Machine-learning estimates, not calculations

Ni$_3$S$_2$ (01$\bar{1}$2) on top of ZnSe (110) was studied in ML-predicted r²SCAN+rVV10 (remark: this method failed a lab check: work of separation), where its work of separation W$_{sep}$ equals 1.21 J m⁻².
Within ML-predicted r²SCAN+rVV10, Li(110) on Ti-ended Ti2AlN(0001) (211 MAX structure) (remark: this method has passed no lab check, and failed one on pairs that react) is found to have a work of separation W$_{sep}$ of 2.3 J m⁻².
Within ML-predicted r²SCAN+rVV10, Sr$_3$GeO (100) on top of orthorhombic perovskite BaTiO$_3$ (010) is found to have a work of separation W$_{sep}$ of 1.03 J m⁻².
Gd$_2$BiO$_2$ (103) on top of Ti$_4$O$_5$ (100) was studied in ML-predicted r²SCAN+rVV10, where its work of separation W$_{sep}$ equals 1.82 J m⁻².
Within ML-predicted r²SCAN+rVV10, P42/mnm TaO2(101) on F-43m ZnSe(110) (remark: this method failed a lab check: work of separation) is found to have a work of separation W$_{sep}$ of 0.69 J m⁻².
Within ML-predicted r²SCAN+rVV10, Nb$_3$Se$_4$ (10$\bar{1}$0) on top of HfSe$_2$ (0001) (remark: this method failed a lab check: work of separation) is found to have a work of separation W$_{sep}$ of 0.85 J m⁻².
ZrIr$_3$ (111) on top of La$_2$O$_2$Se (0001) was studied in ML-predicted r²SCAN+rVV10 (remark: this method failed a lab check: work of separation), where its work of separation W$_{sep}$ equals 1.5 J m⁻².
Within ML-predicted r²SCAN+rVV10, P2/c ZnWO4(010) on Pnma ScAlO3(110) is found to have a work of separation W$_{sep}$ of 0.98 J m⁻².
Within ML-predicted r²SCAN+rVV10, P4/mmm NbIr(101) on Pnma BaBr2(001) (remark: this method failed a lab check: work of separation) is found to have a work of separation W$_{sep}$ of 0.82 J m⁻².
hexagonal YSi$_2$ (10$\bar{1}$0) on top of ZrRh$_3$ (100) was studied in ML-predicted r²SCAN+rVV10, where its work of separation W$_{sep}$ equals 5.99 J m⁻².
BaPd (010) on top of Mo$_5$Si$_3$ (110) was studied in ML-predicted r²SCAN+rVV10, where its work of separation W$_{sep}$ equals 1.8 J m⁻².
R32 Ni3Se2(11-20) on Fm-3m ThGe(100) was studied in ML-predicted r²SCAN+rVV10, where its work of separation W$_{sep}$ equals 2.94 J m⁻².
ZrRh$_3$ (110) on top of Ti$_2$InN (0001) was studied in ML-predicted r²SCAN+rVV10, where its work of separation W$_{sep}$ equals 5.49 J m⁻².
Within ML-predicted r²SCAN+rVV10, Ni$_2$Si (100) on top of V$_3$Sb (110) is found to have a work of separation W$_{sep}$ of 5.18 J m⁻².
Within ML-predicted r²SCAN+rVV10, P63/mmc Os(10-10) on Pm-3m FeRh(111) is found to have a work of separation W$_{sep}$ of 4.78 J m⁻².
NbAs$_2$ (20$\bar{1}$) on top of SiTe$_2$ (0001) was studied in ML-predicted r²SCAN+rVV10, where its work of separation W$_{sep}$ equals 0.57 J m⁻².
Within ML-predicted r²SCAN+rVV10, Pm-3m Sc3InN(100) on Fd-3m YRh2(111) is found to have a work of separation W$_{sep}$ of 3.03 J m⁻².
Within ML-predicted r²SCAN+rVV10, WSi$_2$ (001) on top of CuAl$_2$ (101) is found to have a work of separation W$_{sep}$ of 2.57 J m⁻².
SrRuO$_3$ (010) on top of GaAs (100) was studied in ML-predicted r²SCAN+rVV10 (remark: this method failed a lab check: work of separation), where its work of separation W$_{sep}$ equals 2.03 J m⁻².
Within ML-predicted r²SCAN+rVV10, P-4m2 AlInAs2(100) [zincblende (110)] on F-43m NbRuSb(100) is found to have a work of separation W$_{sep}$ of 1.55 J m⁻².
Within ML-predicted r²SCAN+rVV10, Bi (0001) on top of GaS (0001) (remark: this method failed a lab check: work of separation) is found to have a work of separation W$_{sep}$ of 0.24 J m⁻².
Within ML-predicted r²SCAN+rVV10, V$_8$N (100) on top of BaSnO$_3$ (110) (remark: this method failed a lab check: work of separation) is found to have a work of separation W$_{sep}$ of 4.13 J m⁻².
ilmenite-type CaSnO$_3$ (10$\bar{1}$4) on top of AlAs (110) was studied in ML-predicted r²SCAN+rVV10, where its work of separation W$_{sep}$ equals 1.84 J m⁻².
Within ML-predicted r²SCAN+rVV10, WB (001) on top of IrGe$_4$ (10$\bar{1}$0) is found to have a work of separation W$_{sep}$ of 2.64 J m⁻².